Estimates, from a fitted model

# ML-estimated Debye characteristic temperature [kelvin]; ML-estimated bulk modulus B [GPa]; ML-estimated average volume per atom [Å³]; ML-estimated rigidity modulus [GPa]; ML-estimated enthalpy of formation [eV/atom]
InS3Rh is 300 92 18.76 38.0 -0.64
hexagonal thallium carbide Tl₂C₃ [P6₃/mmc, no. 194] is 200 58 17.62 29.7 0.46